| Crystal | Symmetry | Method | Remark | Result |
|---|---|---|---|---|
| AgFeCr4S8 | F-43m, no. 216 | ML-r2SCAN | without LO-TO splitting | highest optical phonon frequency at Γ 378 1/cm |
| PdPbAs (001) | P4/nmm, no. 129 | ML-r2SCAN | - | electron work function 3.90 eV |
| NH4MnBr3 | F-43m, no. 216 | ML-r2SCAN+rVV10 | - | bulk modulus K 24.8 GPa |
| Zn2Al2Se5 | Cmc21 | ML-HSE06+D3 | - | estimated bandgap 2.76 eV |